Surrogate-model predictions for real and hypothetical materials.

a-ZrO2/Bi3In interface, interfacial oxygen 7 nm⁻² by ML-r²SCAN (remark: a learned potential made the glass) -> unrelaxed work of separation 2.82 J/m²